ML-r2SCAN+rVV10 predicts that Pm-3m TiRu(110) on I-42d CuInSe2(110) (remark: this method failed a lab check) has a work of separation of 2.37 J/m².
ML-r2SCAN+rVV10 predicts that Fm-3m Au(100) on Fm-3m CaO(100) (remark: this method failed a lab check) has a work of separation of 0.87 J/m².
ML-r2SCAN+rVV10 predicts that a film of rubidium fluoride (100) [Fm-3m] on SrGd2O4(001) [Pnma] (remark: this method failed a lab check) has a work of separation of 0.59 J/m².
ML-r2SCAN+rVV10 predicts that P-3m1 MgI2(0001) on Fm-3m BaTe(100) (remark: this method failed a lab check) has a work of separation of 0.22 J/m².
ML-r2SCAN+rVV10 predicts that a film of Nb3Si2(110) [P4/mbm] on CdZnTe2(100) [P-4m2] [zincblende (110)] (remark: this method failed a lab check) has a work of separation of 1.97 J/m².
ML-r2SCAN+rVV10 gives a film of CsHgF3(100) [Pm-3m] on tungsten diselenide (0001) [P6_3/mmc] (remark: this method failed a lab check) a work of separation of 0.46 J/m².
ML-r2SCAN+rVV10 predicts that P6/mmm TaB2(10-12) on Fm-3m MgO(100) (remark: this method failed a lab check) has a work of separation of 1.44 J/m².
ML-r2SCAN+rVV10 predicts that Fm-3m LaS(100) on Fm-3m BaO(100) (remark: this method failed a lab check) has a work of separation of 0.76 J/m².
ML-r2SCAN+rVV10 gives a film of AlInN2(100) [Pmc2_1] [wurtzite (11-20)] on zinc metastannate (11-20) [R3c] (remark: this method failed a lab check) a work of separation of 3.02 J/m².
ML-r2SCAN+rVV10 gives a film of copper(100) [Fm-3m] on Y2TeO6(010) [Cmce] (remark: this method failed a lab check) a work of separation of 1.52 J/m².
ML-r2SCAN+rVV10 gives a film of aluminum arsenate (0001) [P3_121] on yttrium scandate (001) [Pnma] (remark: this method failed a lab check) a work of separation of 1.94 J/m².
ML-r2SCAN+rVV10 gives a film of niobium monoboride (111) [Cmcm] on holmium(0001) [P6_3/mmc] (remark: this method failed a lab check) a work of separation of 3.54 J/m².
ML-r2SCAN+rVV10 gives a film of magnesium germanide (110) [Fm-3m] on Ba2HfS4(001) [I4/mmm] (remark: this method failed a lab check) a work of separation of 0.71 J/m².
ML-r2SCAN+rVV10 predicts that a film of HfMo2(111) [Fd-3m] on SrZrN2(10-14) [R-3m] (remark: this method failed a lab check) has a work of separation of 2.72 J/m².
ML-r2SCAN+rVV10 predicts that P-4m2 InGaP2(100) [zincblende (110)] on C2/c BeP2(11-1) (remark: this method failed a lab check) has a work of separation of 0.98 J/m².
ML-r2SCAN+rVV10 predicts that a film of Zr3Ge(110) [P4_2/n] on aluminum fluoride (0001) [R-3c] (remark: this method failed a lab check) has a work of separation of 1.88 J/m².